Learned estimates of DFT results (not simulated directly)

We ran ML-r2SCAN+rVV10 on monolayer TiS3 contacted by TaN(110) and found that its Wad (unrelaxed) is 4.88 J/m².
We ran ML-r2SCAN+rVV10 with HSE06 band edges on Al(111) bonded to LaScO3(001) and found that its Schottky barrier Φn is 1.71 eV.
We ran ML-r2SCAN on a learned potential's paths on interstitial H (H_i) diffusion in Gd(HF)(BF4)2F in P21/m, #11 (ion charge: 1, path: the easiest) and found that its migration energy barrier is 0.32 eV.
When amorphous 48HfO2–30TiO2–22MgO (mol%) is calculated with ML-r2SCAN+rVV10 (remark: a learned potential made the glass), the mass density is 6.81 g/cc.
We ran ML-r2SCAN on a learned potential's paths on Si diffusion via vacancies in LaRe3Si6Au2 in Cmcm, #63 (path: the easiest) and found that its migration energy barrier is 1.28 eV.
When the AlAs–InGaP (In fraction 0.625) heterointerface, pseudomorphic on GaAs(001) is calculated with ML-HSE06 + SOC (remark: this method failed a lab check), the conduction band offset Ec(In0.625Ga0.375P) − Ec(AlAs) is -0.10 eV.
We ran ML-r²SCAN on Ta4IrP in I422 and found that its bulk modulus K is 258 GPa.
When In2AsP(110) covered by AgZn is calculated with ML-r²SCAN, the areal energy density of the interface is 0.64 J/m².
We ran ML-r²SCAN on the Ge_Ir + Ir_Ge antisite pair in Ir3Ge in Pm-3m, #221 (charge: 0) and found that its antisite pair formation energy (nearby sites) is 1.79 eV.
When BaMgGe(001) surface in P4/nmm, #129 is calculated with ML-r2SCAN+rVV10, the work function is 1.66 eV.
We ran ML-r²SCAN on Ga3Co18Ir8Pt15 in P4/mmm, #123 and found that its Drude plasma frequency is 3.90 eV.
We ran ML-r2SCAN+rVV10 with HSE06 band edges on MgF2(110) (P42/mnm) grown on InGaP2(100) (P-4m2) [zincblende (110)] and found that its valence band offset Ev(MgF2) − Ev(InGaP2) is -6.02 eV.